Compound & Symmetry & Case & Theory & Remark & Result \\
\hline
Ba0.5Sr0.5ZrO3/KTaO3 on SrZrO3(001) & - & - & an ML model of a dielectric-dependent hybrid + spin-orbit coupling & this method failed a lab check & valence band offset ΔE$_v$ (positive if lower in KTaO$_3$) -0.48 eV \\
BaCo$_2$GeO$_6$ & P$\bar{1}$ & - & ML-r2SCAN & - & electron effective mass 5.0 m0 \\
Au$_3$Si & I4/mcm & Au–Si exchange defect, charge: 0 & ML-r2SCAN & - & site-exchange energy for two neighboring atoms 1.05 eV \\
Al$_2$GeO$_5$ & Cmcm & - & ML-r²SCANh & - & estimated band gap 5.90 eV \\
amorphous W63La30Zr7 oxide & - & - & ML-r²SCAN+rVV10 & a learned potential made the glass & Young modulus 46.1 GPa \\
Au$_7$Hg & R$\bar{3}$m & - & ML-r²SCAN, quasi-harmonic to first order & - & mean linear thermal expansion coefficient at 300 K from r2SCAN 19.6 10⁻⁶/K \\
CuScSe2 & P1 & - & ML-r2SCAN & - & formation energy -1.27 eV atom⁻¹ \\
NaTa$_x$Nb$_{1-x}$O$_3$ (x = 0.75)/AgTaO$_3$ heterojunction, strained to PbSn$_{0.5}$Ti$_{0.5}$O$_3$ (001) & - & - & an ML model of a dielectric-dependent hybrid + spin-orbit coupling & this method failed a lab check & valence band offset ΔE$_v$ (positive if lower in AgTaO$_3$) -0.57 eV \\
(201)-oriented Th$_4$C$_2$Se surface & C2/m & - & ML-BEEF-vdW, on RPBE's structures & - & H adsorption energy (BEEF-vdW) -0.97 eV \\
Tb/InAlAs$_2$ (110) metal-semiconductor junction & - & - & ML-r2SCAN & - & specific interfacial energy -3.01 J m-2 \\
Y$_3$BiO$_6$ & P2$_1$ & - & ML-r²SCAN+rVV10 & - & formation energy -3.23 eV atom⁻¹ \\
(10$\bar{1}$4)-oriented NaBiSeS surface & R3m & from the bulk band edges & ML-r²SCAN+rVV10 & - & ionization potential (IP) 4.99 eV \\